Machine-learning estimates, not calculations

α-quartz SiO2, Ca_Si substitution paired with a vacant O site by estimated HSE06 → binding energy evaluated at the conduction band's bottom 0.88 eV
monoclinic HfO2 (P21/c), S on O's site next to Y on Hf's site by surrogate HSE06 → fixed-charge binding energy for S_O(-1) + Y_Hf(-1) → S_O–Y_Hf(-2) 0.11 eV
wurtzite GaN (P63mc), C on Ga's site next to N on Ga's site by estimated HSE06 → complex binding energy for total charge +3 0.93 eV
zinc-blende InP (F-43m), Ga at an In site next to an O atom occupying a P site by ML-estimated HSE06 → binding energy at E_F = the valence band's top 0.2 eV